At the ML-HSE06 level, the (110) surface of cubic CsCdAs in F-43m, #216 (from the bulk band edges) shows an ionization potential of 3.00 eV.
According to ML-HSE06, the (011) surface of K2TbCl5 in Pnma (from the bulk band edges) (remark: 4f levels left out) has an ionization potential of 7.44 eV.